Estimates, from a fitted model

ML-estimated band-gap energy [eV]:
Cr0.08In0.92PS4 | 2.77
Rb0.98K0.02BiMnSe4 | 0.83
Zn3Ti2O7 | 3.40
Zn0.9Mn0.1OP0.02 | 3.31
PmPb6BrO7 | 2.54
CuGaS0.1Se1.9 | 1.69
EuP2BiO8 | 2.93
Sm2N2O | 1.55